Estimates, from a fitted model

Columns: ML-estimated out-of-plane lattice constant [Angstrom]; ML-estimated volume per atom [Å³ per atom]; ML-estimated heat conductivity [W/(m K)]
Yb3HoB4O12 (No. 155) is 8.13 11.1 4.56
Ba5Eu2HfAl2O13 (P63/mmc) is 11.03 15.6 2.12
MgZnF4 (I41md) is 5.46 11.2 5.7
K2NiH2C4S4O (No. 169) is 9.45 18.7 1.35
PrGaTeO6 (No. 149) is 5.09 13.0 5.2
Zn2BPH4Cl2O3 (No. 155) is 14.02 14.3 1.41
CdSi0.08Ge0.92As2 (I-42d) is 11.91 25 3.55
PrAl1.5Si0.5 (I41/amd) is 8.62 22 14.3
Gd0.22La1.78Ni7 (No. 194) is 14.78 15.0 11.2
Lu0.4Er0.6VO4 (No. 141) is 6.37 13.1 6.6
AgAsF6 (No. 148) is 12.96 14.2 1.05
MgFeCoF6 (P42/mnm) is 6.62 11.6 3.40
Sr3LiBe3Au3O9F4 (No. 160) is 11.85 12.9 1.92
Sr2BeN2 (No. 139) is 12.57 17.6 3.22
Nd3NiInSe7 (P63) is 6.00 25 0.83
DyTe0.8Ir0.2In (No. 189) is 5.39 26 7.1